Surrogate-model predictions

Task: estimate the ML-predicted HSE06 result for the N_i defect directly beside an extra Cu atom between lattice sites in monoclinic HfO2.
Answer: binding energy (positive if they attract) (Cu_i(-1) + N_i(-3) → Cu_i–N_i(-4)) 0.13 eV

Q: What does ML-estimated HSE06 give for Zn at a Si site beside substitutional Al on the Si sublattice in 3C-SiC [F-43m]?
A: The pair binding energy (Al_Si(-1) + Zn_Si(-1) → Al_Si–Zn_Si(-2)) is -0.35 eV.

Q: What does ML-predicted HSE06 give for the Ba-on-Si substitution and one Ga atom in place of a host Si atom on neighbouring sites in alpha-quartz SiO2 [P3221]?
A: The binding energy (positive if they attract) (Ba_Si(0) + Ga_Si(-1) → Ba_Si–Ga_Si(-1)) is 1.11 eV.

Q: What does surrogate HSE06 give for Ag on Zr's site next to Al on Hf's site in HfZrO4 [Pc] (an ordered alloy)?
A: The binding energy (positive if they attract) (between neutral defects) is 1.27 eV.

Q: What does ML-HSE06 give for Sc at a site normally held by Ga and Ag substituting for Ga on neighbouring sites in wurtzite GaN [P63mc]?
A: The binding energy of the complex formed via Ag_Ga(-2) + Sc_Ga(0) → Ag_Ga–Sc_Ga(-2) is 0.08 eV.

Q: What does ML-HSE06 give for the Sr_B-V_N complex in bulk hexagonal BN?
A: The binding energy (positive if they attract) (Sr_B(-1) + v_N(-1) → Sr_B–v_N(-2)) is 3.74 eV.

Task: estimate the ML-estimated HSE06 result for the first-neighbour pair formed by substitutional Mo on the In site and the K_i defect in bixbyite In2O3 [Ia-3].
Answer: pair binding energy for a Fermi level at the host's own trapped hole's level -0.99 eV